Neural-network predictions for materials that may not exist:

We ran ML-DFT-HSE06 on rhombohedral Ce3Sc4GeTe4S4 [R-3m, no. 166] and found that its estimated VBM–CBM gap is 0.00 eV.
When HfMo2 on 6H-SiC(000-1) is calculated with ML-r2SCAN with HSE06 band edges (remark: this method failed a lab check), the n-type Schottky barrier height is 1.36 eV.
We ran ML-r2SCAN+rVV10 on Al-Hf-Sc-O-N glass (cation ratio Al:Hf:Sc = 43:42:15, N/(N+O) = 0.11) (remark: a learned potential made the glass) and found that its Young's modulus (Y) is 153 GPa.
We ran ML-r2SCAN+rVV10 on monolayer phosphorene/Ir(100) and found that its work of separation without relaxation is 4.62 J/m^2.
We ran ML-DFT-r2SCAN on orthorhombic Ca4Sc7Ir3O8 [Cmmm, no. 65] and found that its free-carrier plasma frequency is 2.76 eV.
When monoclinic Au2BiP2 [C2/m, no. 12] is calculated with ML-DFT-r2SCAN, the free-carrier plasma frequency is 4.04 eV.
We ran ML-DFT-r2SCAN on the (112) surface of orthorhombic NaLiC12 [Pmmm, no. 47] and found that its work function Φ is 3.44 eV.
When a vacancy on the S sublattice in tetragonal InSnBS5 [P-42_1m, no. 113] is calculated with ML-DD-RSH-CAM (remark: further charges may be stable), the transition level ε(+/0) measured from the VBM is 1.28 eV.
We ran ML-DFT-HSE06 on the (10-15) surface of A-type neodymium oxide (from the bulk band edges) (remark: 4f levels left out) and found that its ionization potential (IP) is 6.02 eV.
We ran an ML model of a dielectric-dependent hybrid + SOC on β-Al0.25In0.25Ga1.5O3/β-AlIn0.25Ga0.75O3 on β-Ga2O3(−201) (remark: this method failed a lab check) and found that its barrier height for electrons going from β-Al0.25In0.25Ga1.5O3 to β-AlIn0.25Ga0.75O3 is 0.52 eV.
We ran ML-r2SCAN+rVV10 on monoclinic Na8MnO2 [C2/m, no. 12] and found that its rigidity modulus is 5.8 GPa.
When VCu2MoC3 [R3m] is calculated with ML-DFT-r2SCAN, the free-carrier plasma frequency is 3.52 eV.
We ran ML-DFT-r2SCAN on monoclinic Rh3Cr7 [C2/m, no. 12] and found that its rigidity modulus is 87 GPa.
When BaHf0.5Ge0.5O3/LaScO3 on Ba0.5Pb0.5Sn0.5Ti0.5O3(001) is calculated with an ML model of a dielectric-dependent hybrid + SOC (remark: this method failed a lab check), the barrier height for holes going from BaHf0.5Ge0.5O3 to LaScO3 is -0.34 eV.
We ran an ML model of a dielectric-dependent hybrid + SOC on the interface of K0.5Ag0.5Nb0.75Sb0.25O3 with SrxCa1−xHfO3 (x = 0.5) grown on K0.5Ag0.5Nb0.75Sb0.25O3(001) (remark: this method failed a lab check) and found that its barrier height for electrons going from K0.5Ag0.5Nb0.75Sb0.25O3 to Sr0.5Ca0.5HfO3 is 3.07 eV.
We ran ML-DFT-HSE06 on Cl at the O position in orthorhombic Au2O(SeO3)2 [Pba2, no. 32] (remark: further charges may be stable) and found that its transition level ε(+/0) measured from the VBM is 1.98 eV.